Machine-learning estimates, not calculations

ML-predicted r²SCAN+rVV10 predicts that Pm-3m CoGa(110) on Pm-3m ErMg(100) has a separation work of 3.08 J m⁻².

ML-predicted r²SCAN+rVV10 gives P63/mmc Cr2AlC(10-10) on Cmcm KCuO2(110) (remark: this method failed a lab check: work of separation) a separation work of 1.3 J m⁻².

ML-predicted r²SCAN+rVV10 gives P4/mmm BaNb7O9(001) on I-4 ZnAl2Te4(100) (remark: this method failed a lab check: work of separation) a separation work of 0.59 J m⁻².

ML-predicted r²SCAN+rVV10 predicts that Ag<sub>3</sub>Sn(001) on top of Cu<sub>2</sub>HgSiS<sub>4</sub>(110) (remark: this method failed a lab check: work of separation) has a separation work of 0.74 J m⁻².

ML-predicted r²SCAN+rVV10 predicts that NiSi(111) on top of PbBr<sub>2</sub>(001) (remark: this method failed a lab check: work of separation) has a separation work of 0.92 J m⁻².

ML-predicted r²SCAN+rVV10 gives a Pb(111) coating on SrMoO<sub>3</sub>(110) (remark: this method has passed no lab check, and failed one on pairs that react) an ideal work of separation (W<sub>sep</sub>) of 0.76 J m⁻².

ML-predicted r²SCAN+rVV10 gives an Ag(001) coating on CaMoO<sub>4</sub>(112) (remark: this method failed a lab check: a work of adhesion's change between two substrates) an ideal work of separation (W<sub>sep</sub>) of 0.59 J m⁻².

ML-predicted r²SCAN+rVV10 predicts that Au(111) on Al-ended Ta2AlC(0001) (211 MAX structure) (remark: this method has passed no lab check, and failed one on pairs that react) has an ideal work of separation (W<sub>sep</sub>) of 3.28 J m⁻².

ML-predicted r²SCAN+rVV10 predicts that W<sub>2</sub>B(001) on top of Ir(110) has a separation work of 6.46 J m⁻².

ML-predicted r²SCAN+rVV10 gives ThNi<sub>2</sub>(0001) on top of AgLaOS(001) (remark: this method failed a lab check: work of separation) a separation work of 2.34 J m⁻².

ML-predicted r²SCAN+rVV10 gives ScNi<sub>2</sub>(100) on top of W<sub>5</sub>Si<sub>3</sub>(100) a separation work of 4.15 J m⁻².

ML-predicted r²SCAN+rVV10 gives MgAu(110) on top of cubic LaAlO<sub>3</sub>(110) (remark: this method failed a lab check: work of separation) a separation work of 1.1 J m⁻².

ML-predicted r²SCAN+rVV10 predicts that Ru(0001) on top of HoS(100) has a separation work of 2.43 J m⁻².

ML-predicted r²SCAN+rVV10 predicts that TiSe<sub>2</sub>(0001) on top of YB<sub>2</sub>(11-20) has a separation work of 1.31 J m⁻².

ML-predicted r²SCAN+rVV10 predicts that TaB<sub>2</sub>(0001) on top of Ir<sub>2</sub>Si(010) has a separation work of 5.94 J m⁻².

ML-predicted r²SCAN+rVV10 predicts that P-3m1 SnSe2(0001) on Pmn21 Ag3PS4(010) has a separation work of 0.28 J m⁻².

ML-predicted r²SCAN+rVV10 gives tetragonal MoO<sub>2</sub>(101) on top of ZrS<sub>2</sub>(0001) (remark: this method failed a lab check: work of separation) a separation work of 0.61 J m⁻².

ML-predicted r²SCAN+rVV10 gives VN(100) on top of Ta<sub>2</sub>Si(101) a separation work of 2.53 J m⁻².

ML-predicted r²SCAN+rVV10 gives TaRu(101) on top of NiAs(10-10) a separation work of 3.18 J m⁻².

ML-predicted r²SCAN+rVV10 gives Mo(111) on top of Ag<sub>5</sub>SbS<sub>4</sub>(010) (remark: this method failed a lab check: work of separation) a separation work of 3.19 J m⁻².

ML-predicted r²SCAN+rVV10 gives CuAlSe<sub>2</sub>(110) on top of orthorhombic CaSnO<sub>3</sub>(001) a separation work of 1.59 J m⁻².

ML-predicted r²SCAN+rVV10 predicts that NdGa<sub>2</sub>(10-11) on top of rhombohedral MoS<sub>2</sub>(0001) (remark: this method failed a lab check: work of separation) has a separation work of 0.81 J m⁻².

ML-predicted r²SCAN+rVV10 predicts that TiSi<sub>2</sub>(010) [Cmcm] on top of TaN(10-10) [P-62m] has a separation work of 3.68 J m⁻².

ML-predicted r²SCAN+rVV10 predicts that P-62m Pd2Ge(11-21) on P4/mbm Mo3B2(100) has a separation work of 3.68 J m⁻².